pretty sure the ML-estimated electrical resistivity of Re0.36W0.64O3 is 223 μΩ cm